Machine-learning estimates, not calculations

Crystal, Method, Remark, Work of separation W_sep [J m-2]
hexagonal WC (10-10) with a hexagonal MoN (10-10) overlayer, ML-estimated r²SCAN+rVV10, -, 4.2
Pbam Y4C5(010) on Pm-3n Nb3Te(100), ML-estimated r²SCAN+rVV10, -, 3.1
cubic ScS (100) with an orthorhombic Y₃Ge₄ (001) overlayer, ML-estimated r²SCAN+rVV10, -, 0.9
cubic FeNi₃ (111) with a CsCl-type YAg (110) overlayer, ML-estimated r²SCAN+rVV10, -, 3.4
rhombohedral NiBr₂ (0001) with an orthorhombic KO (111) overlayer, ML-estimated r²SCAN+rVV10, -, 0.3
Fm-3m Co2FeAl(100) on I4/mmm Sr2TiO4(001), ML-estimated r²SCAN+rVV10, this method failed a lab check: work of separation, 0.8
cubic PtSn₂ (110) with a hexagonal Tm (0001) overlayer, ML-estimated r²SCAN+rVV10, -, 2.9
P4/mmm CuAu(101) on Fm-3m Au(111), ML-estimated r²SCAN+rVV10, -, 2.5